Machine-learning estimates, not calculations

ML-estimated r²SCAN+rVV10 run on orthorhombic ZnSb(100)/sulvanite-type Cu3VSe4(100) interface finished: work of separation = 0.56 J/m²
ML-estimated r²SCAN+rVV10 run on orthorhombic CuTe(001)/trigonal CaZn2P2(10-11) interface (remark: this method failed a lab check: work of separation) finished: work of separation = 0.32 J/m²
ML-estimated r²SCAN+rVV10 run on tetragonal TaP(001)/cubic Laves phase PrPt2(111) interface finished: work of separation = 3.9 J/m²
ML-estimated r²SCAN+rVV10 run on TiSi2(010) (Fddd)/trigonal SrMg2Sb2(10-11) interface (remark: this method failed a lab check: work of separation) finished: work of separation = 1.1 J/m²
ML-estimated r²SCAN+rVV10 run on fcc Au(100)/cubic Cu3TaS4(100) interface (remark: this method failed a lab check: work of separation) finished: work of separation = 1.14 J/m²
ML-estimated r²SCAN+rVV10 run on tetragonal W2B(001)/cubic CoSi2(110) interface finished: work of separation = 5.09 J/m²
ML-estimated r²SCAN+rVV10 run on P63/mmc PtSn(10-10) on P63/mcm Zr5Si3(10-10) finished: work of separation = 3.01 J/m²
ML-estimated r²SCAN+rVV10 run on I4/mcm Mo5Si3(100) on Fm-3m TaC(100) finished: work of separation = 3.18 J/m²
ML-estimated r²SCAN+rVV10 run on Pmmn Cu3Al(021) on I4/mcm Hf2Ge(211) finished: work of separation = 3.27 J/m²
ML-estimated r²SCAN+rVV10 run on ZrSi2-type HfGe2(010)/cubic LaNi2(111) interface finished: work of separation = 2.75 J/m²
ML-estimated r²SCAN+rVV10 run on P-3m1 MgBr2(0001) on Pmn21 Cu2HgSiSe4(010) finished: work of separation = 0.22 J/m²
ML-estimated r²SCAN+rVV10 run on hexagonal NbN(10-10)/tetragonal Ga2Te5(121) interface (remark: this method failed a lab check: work of separation) finished: work of separation = 0.64 J/m²